Calculated results with some random noise added

crystal & space group & system & theory & remark & result \\
\hline
α-Al2O3 & - & 1NN complex of one C atom in place of a host O atom with substitutional C on the O site & approximate HSE06 & a level of C_O–C_O may be missing & binding energy (positive if they attract) (C_O(0) + C_O(+1) → C_O–C_O(+1)) 5.31 eV \\
monoclinic ZrO2 & - & vacant Zr site with Cl substituting for O as its nearest neighbour & approximate HSE06 & Cl_O–v_Zr can rearrange into a lower defect; v_Zr can rearrange into a lower defect & binding energy for Cl_O(+1) + v_Zr(-4) → Cl_O–v_Zr(-3) 3.48 eV \\
polar orthorhombic HfO2 & - & N_O-Sr_Hf pair & approximate HSE06 & the host may rearrange around N_O–Sr_Hf(+3) & binding energy (positive if they attract) (N_O(+3) + Sr_Hf(0) → N_O–Sr_Hf(+3)) 1.63 eV \\
w-AlN & - & substitutional Li on the Al site paired with one C atom in place of a host N atom at nearest-neighbour distance & approximate HSE06 & C_N–Li_Al(+5) can rearrange into a lower defect; C_N–Li_Al(+5) may not be converged; C_N–Li_Al can rearrange into a lower defect; C_N(+4) may not be converged & fixed-charge binding energy (q = +5) 5.98 eV \\
crystalline InGaZnO4, with Ga and Zn ordered in rows & - & nearest-neighbour configuration of the O monovacancy and a vacancy on the O sublattice & approximate HSE06 & - & energy lowering upon pairing, v_O(0) + v_O(+2) → v_O–v_O(+2) 1.06 eV \\
α-quartz SiO2 & - & nearest-neighbor pair of interstitial O and a Ge_Si substitution & approximate HSE06 & - & binding energy of the -1 complex 0.34 eV \\
wurtzite GaN & - & Mg_Ga-Li_i complex & approximate HSE06 & - & energy lowering upon pairing, Mg_Ga(-1) + Li_i(+1) → Mg_Ga–Li_i(0) 0.74 eV \\
4H-SiC & P63mc & scandium on the silicon site beside magnesium replacing a silicon atom & approximate HSE06 & - & binding energy (positive if they attract) (Fermi level at the conduction band's bottom) -0.9 eV \\
cubic In2O3 & - & zinc in place of one indium atom beside gallium replacing an indium atom & approximate HSE06 & the host may rearrange around Ga_In–Zn_In(+1); the host may rearrange around Zn_In(+1) & complex binding energy with E_F at the host's own trapped hole's level -0.23 eV \\
2H-MoS2 & - & N_S-V_S complex & approximate HSE06 & - & binding energy with pair and constituents neutral 0.93 eV \\
silicon & - & Sb_Si-Te_Si pair & approximate HSE06 & - & binding energy (positive if they attract) (Fermi level at the valence band's top) -1.09 eV \\
β-Si3N4 & P63/m & O_N-V_N pair & approximate HSE06 & - & binding energy at E_F = mid-gap 1.41 eV \\
hexagonal La2O3 & - & F occupying one O site next to N at a site normally held by O & approximate HSE06 & F_O–N_O(+3) has rearranged away from the named sites; the host may rearrange around F_O–N_O(+3); the host may rearrange around N_O(+2) & complex binding energy, F_O(+1) + N_O(+2) → F_O–N_O(+3) -0.41 eV \\